Surrogate-model predictions

We ran surrogate r2SCAN+rVV10 on a rhombohedral Bi(01-12)/monoclinic BaBiO3(10-1) junction (remark: this method failed a lab check: work of separation) and found that its work of separation is 0.92 J/m².